| compound | symmetry | case | functional | result |
|---|---|---|---|---|
| orthorhombic MoO2F2 | Cmcm | at 300 kelvin | ML-r²SCAN+rVV10 | frequency at which the normalised accumulated lattice thermal conductivity reaches 90% 541 1/cm |
| tetragonal Ta3Ti2Rh | P4/mmm | - | ML-r2SCAN | lowest plasmon frequency 19 eV |
| CePtAl2 | Cmcm | - | ML-r2SCAN | solar absorptance at zero transmittance 43 % |
| orthorhombic Zn3Cu2Ag6Au | Fmmm | - | ML-r2SCAN | Im ε_inter at ħω = 1.5 eV 6 |
| orthorhombic W2NiRhB2 | Pmn2_1 | - | ML-r2SCAN | single-crystal elastic constant C44 179 GPa |
| trigonal K2CeCl6 | P-3m1 | - | ML-r²SCAN+rVV10 | energy offset between the first and second valence bands 0.02 eV |
| rhombohedral SrB9N | R-3m | - | ML-r2SCAN | energy distance from the lowest conduction band to the next 1.7 eV |
| tetragonal TaPd3Pt4 | I4/mmm | - | ML-r2SCAN | Im ε_inter at ħω = 1.5 eV 43 |
| cubic Sc4Cu7Ge6 | Im-3m | - | ML-r2SCAN | Im ε_inter at ħω = 1 eV 34 |
| ZnF2 (110)/hexagonal MoTe2 (0001) interface | - | - | ML-r²SCAN+rVV10 | dipole-induced potential shift at the interface 0.4 eV |
| Sr2CoTi6Ru | R-3m | - | ML-r2SCAN | reflectivity at 550 nm 52 % |
| La4Zr9B8Sb3 | P1 | - | ML-r2SCAN | single-crystal elastic constant C11 192 GPa |
| orthorhombic CaAu4Ni | Pmma | - | ML-r2SCAN | DOS(EF) (with SOC) 0.40 per eV per atom |
| monoclinic Ti2Rh2SbAs | Pm | - | ML-r²SCAN shifted to the HSE06 gap | 589 nm birefringence 0.03 |
| tetragonal Ti3Mn2FeCo3Si6 | I4mm | - | ML-PBEsol | ρ_calc 6.2 g cm⁻³ |
| Ag2MnPtO4 | P2/m | - | ML-r2SCAN | spin wave (SW) bandwidth WSW 22 meV |
| MgGaGe2 | P-43m | - | ML-r2SCAN | Im ε_inter at ħω = 5 eV 7.5 |
| Be3TeO6 | R-3 | - | ML-r²SCAN shifted to the HSE06 gap | ordinary refractive index at 589 nm 1.8 |
| tetragonal YRu2RhB | P4/mmm | - | ML-r2SCAN | reflectance at the dip 40 % |
| MgSe1−xTex (x = 0.75)/MgTe heterojunction (substrate: Zn0.5Mg0.5Te(110)) | - | - | ML-HSE06+SOC | estimated band gap Eg of MgTe 3.0 eV |
| tetragonal Zr4RbGa | P4/mcc | - | ML-r2SCAN | Im ε_inter at ħω = 1.25 eV 27 |
| trigonal La6O8(O2) | P-31m | - | ML-r²SCAN shifted to the HSE06 gap | estimated absorption onset relative to the band gap 0.17 eV |
| triclinic BeInAlSiP4 | P-1 | - | ML-r2SCAN | single-crystal elastic constant C33 152 GPa |
| monoclinic LaAs2P | Pm | - | ML-r2SCAN | Im ε_inter at ħω = 1.25 eV 10 |
| La2Ni3IrMg4 | P-4m2 | - | ML-r2SCAN | bulk modulus B 71 GPa |
| cubic GeInF7 | Pa-3 | - | ML-r²SCAN+SOC | valence-band spin-splitting coefficient α 0.000 eV Å |
| rhombohedral FeSb3(AsO4)6 | R3 | - | ML-HSE06 | refractive index n 1.7 |
| Li2Mg | C2/m | - | ML-r2SCAN | vibrational free energy F_vib at T = 1000 K -327 meV atom⁻¹ |
| orthorhombic Ba2SrO6 | Immm | - | ML-r2SCAN | vibrational free energy F_vib at T = 1000 K -325 meV atom⁻¹ |
| hexagonal Pt3CuAs2 | P6_3/mcm | - | ML-r2SCAN | single-crystal elastic constant C33 240 GPa |
| Ca5Si2As6 | Pbam | - | ML-r2SCAN | S-wave velocity VS 2.9 km s⁻¹ |
| monoclinic CrAs4O12 | C2/c | - | ML-HSE06 | sub-gap reflectivity R 0.10 |